{"formula": "monoclinic CuFe2HfSi2O4F12", "sg": "C2/c", "case": "(1 0 0) slab", "xc": "ML-r2SCAN+rVV10", "VBM depth below vacuum [eV]": 8.21}
{"formula": "monoclinic Al4Co10NiIr21", "sg": "P21/m", "xc": "ML-r2SCAN", "shear modulus G [GPa]": 142}
{"formula": "Hg in Ag at 900 K", "xc": "ML-r2SCAN", "grain-boundary segregation free energy ΔG_seg [eV]": -0.12}
{"formula": "cubic Co21Ge2Si6", "sg": "Fm-3m", "case": "(1 1 1) slab", "xc": "ML-RPBE", "energy of nitrogen adsorption with the revised Perdew–Burke–Ernzerhof (RPBE) functional [eV]": -0.27}